These calculated values have been blurred a little, so none is exact

Crystal; Symmetry; System; Method; Remark; Result
alpha-Al2O3; R-3c; C on O's site next to Y on Al's site; approximate HSE06 hybrid DFT; the host may rearrange around C_O–Y_Al(+2); transition level above valence band (+3/+2) 2.65 eV
o-hafnium(IV) oxide; No. 29; In dopant on a Hf site; approximate HSE06 hybrid DFT; -; transition level above valence band (0/-1) 1.14 eV
monoclinic zirconium(IV) oxide; -; Ta–Al defect pair (Ta_Zr–Al_Zr); approximate HSE06 hybrid DFT; -; transition level above valence band (0/-1) 4.67 eV
α-quartz SiO2; P3221; Al on Si's site next to interstitial Cu; approximate HSE06 hybrid DFT; -; transition level above valence band (+1/0) 2.19 eV
3C-SiC; F-43m; vanadium (V, which isn't a vacancy) on Si's site; approximate HSE06 hybrid DFT; -; transition level above valence band (+1/0) 0.97 eV
ordered Hf₀.₅Zr₀.₅O₂; No. 7; La–Ga defect pair (La_Zr–Ga_Hf), ordered alloy; approximate HSE06 hybrid DFT; the host may rearrange around Ga_Hf–La_Zr(0); transition level above valence band (0/-2) 1.43 eV